* orthorhombic Zr3Mn2Ag3 (No. 71): ML-r2SCAN plasma energy ħω_p 3.2 eV
* Ba2GaCa6 (C2/m): ML-r2SCAN plasma energy ħω_p 1.7 eV